Calculated results with some random noise added

According to approximate HSE06, N at a C site next to O at a C site in 4H-SiC has a location of ε(+2/+1) above the valence band edge of 1.91 eV.

According to approximate HSE06, the nearest-neighbour pair of substitutional Si on the Zr site and Cl on the O sublattice in monoclinic ZrO2 has a binding energy of the complex formed via Cl_O(+1) + Si_Zr(0) → Cl_O–Si_Zr(+1) of 1.56 eV.

At the approximate HSE06 level, migration of interstitial lanthanum in Ga2O3 in C2/m (β-phase, charge +3) (remark: r2SCAN's barrier changed by +0.32 eV from the smaller supercell to the larger, so it may not be converged in the cell's size; In r2SCAN a form with the displaced host atom further from the guest, or the host further rearranged, lies up to 0.8 eV below the lowest compact form; The r2SCAN search in 90 sites also met a path whose top is at only about 1.1 eV) shows a migration energy (along [0 1 0]) of 1.53 eV.

According to approximate r2SCAN, Cu migration by the interstitial mechanism in SiGe in F-43m (ordered zinc-blende, charge +1) (remark: The lowest form's or the saddle's largest moves, in the smaller cell and then in HSE06, add up to over 0.8 Å, so HSE06's value is less sure) has an activation energy for migration (in all three dimensions) of 0.08 eV.

According to approximate HSE06, Ge replacing a La atom next to a Ge atom occupying a La site in hexagonal La2O3 (remark: some electrons of Ge_La–Ge_La(-4) may be the host's own; Ge_La–Ge_La(-4) may not be converged; the host may rearrange around Ge_La–Ge_La(-4)) has a binding energy of the complex formed via Ge_La(-3) + Ge_La(-1) → Ge_La–Ge_La(-4) of -0.18 eV.

According to approximate HSE06, the C_O-W_Hf complex in monoclinic HfO2 in P21/c (remark: C_O–W_Hf(+5) has rearranged away from the named sites; the host may rearrange around C_O–W_Hf(+4); C_O–W_Hf can rearrange into a lower defect) has a ε(+5/+4) referenced to the valence band edge of 1.71 eV.

At the approximate HSE06 level, a Hf atom occupying an Al site paired with a Zr atom occupying an Al site in alpha-Al2O3 in R-3c shows a thermodynamic charge transition level (+2/+1) from the valence band of 4.91 eV.

At the approximate r2SCAN level, vacancy-assisted Pt on Ti sites (with V_Ti) in hcp Ti shows a kinetic barrier to long-range diffusion (within the (0 0 1) plane) of 1.21 eV.

At the approximate HSE06 level, Mg on B's site next to interstitial H in bulk hexagonal BN shows an energy released by the reaction Mg_B(-1) + H_i(-1) → Mg_B–H_i(-2) of -0.06 eV.

According to approximate r2SCAN, Pt interstitial in the 0 charge state in zinc-blende ZnTe has a migration energy (in all three dimensions) of 0.62 eV.

According to approximate HSE06, a nearest-neighbor pair of nitrogen on the oxygen site and boron at a silicon site in Si2N2O in Cmc21 has a defect-pair binding energy for B_Si(-1) + N_O(0) → B_Si–N_O(-1) of 0.25 eV.

According to approximate r2SCAN, mobile interstitial Ga in the +3 charge state in LaAlO3 in R-3c (rhombohedral) has an activation energy for migration (along [1 2 -1]) of 0.37 eV.

According to approximate HSE06, Li on the Al sublattice with Ga substituting for Al as its nearest neighbour in wurtzite AlN has a binding energy associated with Ga_Al(0) + Li_Al(-2) → Ga_Al–Li_Al(-2) of -0.07 eV.

According to approximate HSE06, Y substituting for Hf and C at a site normally held by O on neighbouring sites in Hf0.5Zr0.5O2 in hafnia's polar orthorhombic form, with Hf and Zr in alternate (001) planes has a binding energy (positive if they attract) (between neutral defects) of 2.55 eV.

At the approximate HSE06 level, carbon in place of one oxygen atom paired with a vacancy on the oxygen site in α-quartz SiO2 (remark: the host may rearrange around C_O–v_O(+4); C_O–v_O(+4) may not be converged; C_O–v_O(+2) has rearranged away from the named sites; the host may rearrange around C_O–v_O(+2); a lower state of C_O–v_O(+2) may be missing; C_O–v_O(+2) may not be converged) shows a E_C − ε(+4/+2) of 7.41 eV.

At the approximate HSE06 level, C replacing a N atom next to Cd at a Ga site in wurtzite GaN shows a thermodynamic -1/-2 level above the valence band of 1.95 eV.

At the approximate HSE06 level, As on Si's site next to Se on Si's site in silicon shows a binding energy (positive if they attract) (Fermi level at mid-gap) of 0.38 eV.

According to approximate HSE06, N on the O site next to a Si atom occupying a Hf site in hafnon, HfSiO4 has a +1/0 thermodynamic level (from VBM) of 2.45 eV.

At the approximate HSE06 level, the Al_Ge-N_O pair in quartz-type GeO2 shows a +1/0 charge-state transition energy above the VBM of 2.29 eV.

According to approximate HSE06, Cl replacing a Se atom paired with Re in place of one W atom in 2H-WSe2 (remark: at or just beyond a band edge in HSE06) has a 0/-1 ionization level above the VBM of 1.03 eV.

At the approximate HSE06 level, a V_Mg vacancy next to interstitial H in MgO in Fm-3m shows a reaction energy gain for v_Mg(-1) + H_i(+1) → v_Mg–H_i(0) of 2.37 eV.

According to approximate r2SCAN, Co atom at an interstitial site in the +3 charge state in In2O3 in Ia-3 (bixbyite) (remark: At the highest saddle the closed shell isn't the lowest electronic state; If the spin changes on the way, to 2 unpaired electrons, the barrier in r2SCAN in the smaller cell could be as low as 1.27 eV; If the spin changes on the way, to 4 unpaired electrons, the barrier in r2SCAN could be as low as 1.04 eV; If the spin changes on the way, to 4 unpaired electrons, the barrier in HSE06 could be as low as 0.83 eV) has a hopping barrier for long-range diffusion (in all three dimensions) of 2.31 eV.

According to approximate HSE06, Li on Zn's site next to interstitial F in InGaZnO4 in P2/m (an ordered alloy) (remark: Li_Zn–F_i(0) can rearrange into a lower defect; Li_Zn–F_i can rearrange into a lower defect) has a transition level below conduction band (0/-1) of 1.52 eV.

According to approximate HSE06, a single Te atom replacing P directly beside Te on the P sublattice in 3C-GaP has a binding energy (positive if they attract) (Fermi level at the valence band's top) of -0.35 eV.